Estimates from a network trained on simulations for known or invented materials (not first-principles results).

CsGe<sub>2</sub>Mo<sub>3</sub>O<sub>9</sub> (P6<sub>3</sub>/mmc, No. 194); ML-r²SCAN+U (remark: without LO-TO splitting); maximum zone-center phonon frequency (no LO-TO splitting) 857 1/cm
RuCuF<sub>5</sub> (Imm2, No. 44); ML-r2SCAN meta-GGA; elastic shear modulus 21 GPa
(150)-oriented WSeB surface (Cmcm, No. 63); an ML model of the study of adsorption in HSE06+D4 (starting from r²SCAN's structures); energy of adsorption of CO from the D4-corrected HSE06 hybrid functional -1.2 eV
ordered AlAs<sub>0.5</sub>P<sub>0.5</sub> (I-42d, No. 122), As-on-Al antisite defect (AsAl), under the most favorable growth conditions for the defect; ML-r²SCAN+rVV10 with HSE06 band edges (remark: further charges may be stable); formation energy for E<sub>F</sub> in the middle of the band gap 1.6 eV
InAs0.1875P0.8125/In0.0625Al0.5Ga0.4375As on In0.25Al0.75As(001); ML-HSE06 + SOC (remark: this method failed a lab check); VBO (InAs<sub>0.1875</sub>P<sub>0.8125</sub> relative to In<sub>0.0625</sub>Al<sub>0.5</sub>Ga<sub>0.4375</sub>As) 0.0 eV
NbB/AlGaAs<sub>2</sub>(110) contact; ML-r2SCAN meta-GGA; interfacial energy 1.6 J/m^2
(11-22)-oriented Zn<sub>3</sub>Pd<sub>2</sub>Ce surface (P6/mmm, No. 191); ML-RPBE; N adsorption energy (RPBE) -1.2 eV
RuScNOF<sub>6</sub> (Ima2, No. 46); ML-r2SCAN meta-GGA; average electron effective mass 16 m_0
(011)-oriented NbTlO<sub>4</sub> surface (Cmcm, No. 63); ML-r²SCAN+rVV10; ionization energy 7.6 eV
Ti<sub>3</sub>La<sub>3</sub>Sb<sub>3</sub>Te<sub>2</sub>S<sub>20</sub> (P2<sub>1</sub>/c, No. 14); ML-r²SCAN+rVV10; bulk modulus B 33 GPa
KBiSe2 (R-3m); ML-GW (G0W0@r²SCAN); estimated band gap 1.9 eV
ClAuF6 (R-3m), (11-20) surface, from the bulk band edges; ML-HSE06 hybrid DFT; ionization energy 9.9 eV
Ni(111) coating on LaPO<sub>4</sub>(001); ML-r²SCAN+rVV10 with HSE06 band edges; φ<sub>Bn</sub> 3.3 eV
Ta dissolved in Al at 400 K; ML-r2SCAN meta-GGA; free energy of solute segregation to grain boundaries -0.3 eV
Cr2WSe5 (C2/m); ML-r2SCAN meta-GGA; electrical resistivity at 300 K 146 micro-ohm cm
InAs0.5P0.5/In0.125Ga0.875As on In0.375Ga0.625As(001); ML-HSE06 + SOC (remark: this method failed a lab check); CBO (In<sub>0.125</sub>Ga<sub>0.875</sub>As relative to InAs<sub>0.5</sub>P<sub>0.5</sub>) 0.1 eV
Si<sub>0.09375</sub>Ge<sub>0.90625</sub>/ZnS<sub>0.625</sub>Te<sub>0.375</sub> heterojunction on GaAs(001); ML-HSE06 + SOC (remark: this method failed a lab check); VBO (Si<sub>0.09375</sub>Ge<sub>0.90625</sub> relative to ZnS<sub>0.625</sub>Te<sub>0.375</sub>) 1.0 eV
BaInLaSe<sub>4</sub> (P2<sub>1</sub>, No. 4); ML-HSE06 hybrid DFT; estimated band gap 2.4 eV
Sn<sub>2</sub>BaP<sub>2</sub> (P4<sub>2</sub>mc, No. 105), Ba–Sn exchange defect, charge: 0; ML-r2SCAN meta-GGA; site-exchange energy for two neighboring atoms 2.5 eV
Ge<sub>18</sub>H<sub>38</sub>Cl<sub>4</sub>CrO<sub>4</sub>Zn<sub>2</sub> (P-1, No. 2); ML-HSE06 hybrid DFT; estimated band gap 2.4 eV
BiCa<sub>4</sub>Te<sub>2</sub>I (P-1, No. 2); ML-HSE06 hybrid DFT; estimated band gap 1.7 eV
Ti<sub>2</sub>MgCa<sub>2</sub>Li<sub>4</sub>N<sub>6</sub> (C2/m, No. 12), C-for-N substitution (CN); ML-r²SCAN with HSE06 band edges (remark: further charges may be stable); (0/-1) acceptor level above the valence band 1.0 eV
HfGe (Cmcm, No. 63); ML-r2SCAN meta-GGA; bulk modulus B 141 GPa
ZnPtLa<sub>2</sub> (P2<sub>1</sub>/m, No. 11); ML-r2SCAN meta-GGA; elastic shear modulus 13 GPa